None of the values below was calculated or measured; each is a machine-learned estimate of what the named method would yield. Some random noise has been added.

Surrogate r²SCAN work of separation for Cr(110) deposited over silicon at an areal density of 9.0 nm^-2 on Ta₂O₅(111) (remark: not checked against measurements): about 0.8 J/m2.
What does surrogate r²SCAN give for the solute segregation energy (energy with the dopant at its preferred interface site less that with it in the semiconductor) of an extra fluorine atom between lattice sites in the interfacial region of NbN/Si(001) (remark: an idealized interface)? -1.5 eV.
Surrogate r²SCAN dopant segregation energy (positive if the dopant prefers the semiconductor interior to every interface site) for a single zinc atom replacing Si at the interface that SiGe(001) forms with Ti₀.₈B₀.₂O₁.₆₃N₀.₁₈ (remark: an idealized interface; a learned potential made the glass): -0.25 eV.
In the surrogate HSE description of the complex formed by substitutional Be and the Pd interstitial in Si, the binding energy (positive if they attract) (between neutral defects) is 1.98 eV.
The surrogate HSE value of the association energy (positive means attraction) for neutral pair from neutral constituents for Cl on O's site next to P on Ti's site in rutile TiO2 (P42/mnm) is 1.54 eV.
Q: What is the surrogate r²SCAN segregation energy (final minus initial energy as the dopant leaves the semiconductor interior for the best interface site) for Bi on Si(001) with substitutional arsenic on the Si site at the interface (remark: an idealized interface)? A: about -0.9 eV.
If you need the relaxed separation work (lower of the values for leaving the impurity on the film or on the substrate) for the Sb(0001)-on-La₂SiO₅(100) interface carrying 1.0e15 atoms/cm² of carbon (remark: this method failed a lab check: a work of adhesion's change between two substrates), surrogate r2SCAN+rVV10 gives about 0.2 J/m2.
Checked the surrogate HSE association energy (energy released on pairing) for neutral defects for Bi on O's site next to H on O's site in cubic Y2O3 (Ia-3) and got -0.10 eV.
Next is the Ni(001)/Ta-terminated ε-TaN-type TaN(0001) stack with 12.9 atoms of nitrogen per square nanometre between the layers (remark: not checked against measurements), where surrogate r²SCAN puts the relaxed work of separation (cost per unit area of detaching the film, with the impurity on the more favourable face) at about 2.1 J/m2.
For the dopant-decorated vacancy BiCV in diamond cubic elemental silicon, the total binding energy (fully separated minus clustered, neutral charge states throughout) expected from surrogate HSE is about 2.8 eV.
For the PtIn₂ (relaxed from COD 9009697)/Si(111) heterointerface hosting one gallium atom in place of a host Si atom (remark: an idealized interface), we find the surrogate r²SCAN dopant segregation energy (best interface site relative to the semiconductor interior, negative if the interface is preferred) to be -1.12 eV.
